Surrogate-model predictions

When cubic CoGa(111) deposited on cubic ZnSe(111)A is calculated with ML-estimated r2SCAN+rVV10 (remark: this method failed a lab check: work of separation), the ideal work of separation is 1.95 J m⁻².
We ran ML-estimated r2SCAN+rVV10 on anti-ThCr2Si2-type Gd2BiO2(101) deposited on cubic LaZn(110) and found that its ideal work of separation is 1.76 J m⁻².